| Crystal | Symmetry | System | Method | Change of the net moment by a vacancy [μB] |
|---|---|---|---|---|
| AlSrGeN₃ | Cc | V(N)⁰ | ML-DFT (r2SCAN) | 0.99 |
| Zr₃SbN | Cmcm | V(N)⁰ | ML-DFT (r2SCAN) | 0.00 |